crystal, space group, functional, result
zirconium dodecaboride, Fm-3m, ML-DFT (r2SCAN), direction-averaged coefficient of linear thermal expansion (CLTE) at room temperature 5.1 ppm/K
CuLa6Mg23, Fm-3m, "ML-r²SCAN, quasi-harmonic to first order", average linear CTE at room temperature (r2SCAN) 16.2 ppm/K
CsO5Tb2Y, Pnma, "ML-r²SCAN, quasi-harmonic to first order", average linear CTE at room temperature (r2SCAN) 9.6 ppm/K
SrGa2Sn8Ir, P-3m1, ML-r²SCAN+rVV10, direction-averaged coefficient of linear thermal expansion (CLTE) at room temperature 12.9 ppm/K
S4SbSr3, I-42m, ML-DFT (r2SCAN), direction-averaged coefficient of linear thermal expansion (CLTE) at room temperature 17.8 ppm/K
Si4TaZr, P6222, "ML-r²SCAN, quasi-harmonic to first order", average linear CTE at room temperature (r2SCAN) 8.1 ppm/K
Al8Sb6SiTe, F-43m, ML-DFT (r2SCAN), direction-averaged coefficient of linear thermal expansion (CLTE) at room temperature 5.0 ppm/K
InO4Pa, I41/amd, "ML-r²SCAN, quasi-harmonic to first order", average linear CTE at room temperature (r2SCAN) 7.9 ppm/K
Tm3ZrBi9O20, P-1, ML-DFT (r2SCAN), direction-averaged coefficient of linear thermal expansion (CLTE) at room temperature 8.0 ppm/K
AgBi9Mg26, P63/mcm, "ML-r²SCAN+rVV10, quasi-harmonic to first order", average linear CTE at room temperature (r2SCAN) 19.7 ppm/K
CuNi4, I4/m, "ML-r²SCAN, quasi-harmonic to first order", average linear CTE at room temperature (r2SCAN) 11.9 ppm/K
Al10Ba4In2Mg5Sr3, Cmmm, "ML-r²SCAN, quasi-harmonic to first order", average linear CTE at room temperature (r2SCAN) 16.9 ppm/K